Estimates, from a fitted model

Columns: ML-estimated bulk modulus [GPa]; ML-estimated melting point [K]; ML-estimated Youngs modulus [GPa]; ML-estimated Debye temperature [K]
Cr0.95V0.05 170 1985 287 617
KCaCl3 (potassium calcium chloride) 24 968 30.7 253
Ce0.6P0.4 66 2088 91 249
Zn0.74Co0.018Fe0.162Pb0.08Ga2O4 190 1796 191 513
K6Na2SnPd2Cl16 18 704 22.0 198
Sc2Au5Br21 11 475 14.2 109
Nd5Ti5O17 180 2057 231 517
Sn2SiW5 220 1986 245 308
WGeO4 190 1543 239 507
CePRh 110 1754 126 271
Cu(SbS2)2 (Pnma) 31 776 39.1 221
TaCr2B4 270 2417 470 714
NaSrF3 55 1306 73 391
ZnY2Se4 62 1676 64 239
Ni3GeNd2 100 1425 94 254
Ta0.73Nb0.27C 330 3883 503 629
Sr3Y2Cu2PtO10 120 1839 148 394
Mn2N2C10I2O11 (C2/c) 22 761 25.8 245
Eu0.7Sr0.3MnO3 180 1940 208 483
KFeI3 15 745 18.0 123
Ag3Cr3HfSe8 68 1312 73 211
CaIn4Sb12 39 774 51 189
DyCoTe3 51 1365 72 200
Ta0.5W0.5 250 3353 244 297
Fe2Se2H6SO13 42 681 57 365
CsC 15 853 15.2 123
Ba3Pr4Si4Ge3O23 90 1758 118 402
Sr2FeF6 69 1328 72 353
In0.801B2S0.089 130 1562 178 459
MoNbSe 110 1879 146 279
Ba2DyTaO6 (C2/m) 150 2815 203 407
LiLaSc2Si2S9 55 1352 69 339